Task: estimate the ML-r²SCAN+rVV10 result for TlCaSeF (R-3m).
Answer: hole mass (along c) 1.69 m_e

Q: What does ML-r²SCAN+U give for BaCo4TeO8 (R3)?
A: The hole mass (along c) is 10.9 m_e.

Task: estimate the ML-r²SCAN+rVV10 result for Ba2ZrSe3Te (Immm).
Answer: hole mass (along c) 0.53 m_e

Task: estimate the ML-r²SCAN+rVV10 result for Ag2CdSeI2 (Cmc21).
Answer: hole mass (along c) 1.99 m_e

Task: estimate the ML-r2SCAN meta-GGA result for Cs2Rb2TeO5 (P42/mnm).
Answer: hole mass (along c) 10.5 m_e

Task: estimate the ML-r²SCAN+rVV10 result for SnAlSb (Pnma).
Answer: hole mass (along c) 0.51 m_e

Task: estimate the ML-r2SCAN meta-GGA result for CsTlSbF5 (Cmcm).
Answer: hole mass (along c) 4.6 m_e

Task: estimate the ML-r2SCAN meta-GGA result for Sr3Sc2F12 (P4/mbm).
Answer: hole mass (along c) 8.5 m_e